{"formula": "B2 HoMg (100)/fcc Cu (111) junction, coincidence cell 4", "xc": "ML-r²SCAN+rVV10", "remark": "this method failed a lab check", "work of interfacial separation [J/m^2]": 2.8}
{"formula": "hexagonal Zr (0001)/cubic Li₂S (110) junction", "xc": "ML-r²SCAN+rVV10", "remark": "this method failed a lab check", "work of interfacial separation [J/m^2]": 1.3}
{"formula": "orthorhombic LaInO₃ (001)/MoSi2-type TaNi₂ (001) junction", "xc": "ML-r²SCAN+rVV10", "remark": "this method failed a lab check", "work of interfacial separation [J/m^2]": 2.8}
{"formula": "cubic AcH₂ (110)/D03 Fe₃Si (110) junction", "xc": "ML-r²SCAN+rVV10", "remark": "this method failed a lab check", "work of interfacial separation [J/m^2]": 1.9}
{"formula": "I4/m Hf5Te4(100) on I4/mmm BaO2(001)", "xc": "ML-r²SCAN+rVV10", "remark": "this method failed a lab check", "work of interfacial separation [J/m^2]": 2.4}
{"formula": "tetragonal BaMoO₄ (101)/cubic CdTe (110) junction", "xc": "ML-r²SCAN+rVV10", "remark": "this method failed a lab check", "work of interfacial separation [J/m^2]": 0.3}
{"formula": "cubic PbSe (100)/kesterite Cu₂ZnGeTe₄ (100) junction", "xc": "ML-r²SCAN+rVV10", "remark": "this method failed a lab check", "work of interfacial separation [J/m^2]": 0.4}
{"formula": "α-Pa (110)/cubic RuSi (110) junction, coincidence cell 2", "xc": "ML-r²SCAN+rVV10", "remark": "this method failed a lab check", "work of interfacial separation [J/m^2]": 4.0}
{"formula": "bcc Ta (110)/cubic Cu₃NbS₄ (110) junction", "xc": "ML-r²SCAN+rVV10", "remark": "this method failed a lab check", "work of interfacial separation [J/m^2]": 2.8}
{"formula": "bcc Ta (110)/cubic HfC (100) junction", "xc": "ML-r²SCAN+rVV10", "remark": "this method failed a lab check", "work of interfacial separation [J/m^2]": 3.7}
{"formula": "trigonal PtSe₂ (0001)/C15 HfMo₂ (110) junction", "xc": "ML-r²SCAN+rVV10", "remark": "this method failed a lab check", "work of interfacial separation [J/m^2]": 2.6}
{"formula": "fcc Au (100)/cubic InP (100) junction, coincidence cell 2", "xc": "ML-r²SCAN+rVV10", "remark": "this method failed a lab check", "work of interfacial separation [J/m^2]": 2.0}